Machine-learning estimates, not calculations

Pm-3m SrMg(110) on R-3m Ba3Nb2O8(0001) / ML-r²SCAN+rVV10 (remark: this method failed a lab check: work of separation) / work per unit area to separate the interface into two free surfaces: 0.61 J m-2
NbP(103) (I41md)/CaTi2O4(001) (Cmcm) interface / ML-r²SCAN+rVV10 / work per unit area to separate the interface into two free surfaces: 1.63 J m-2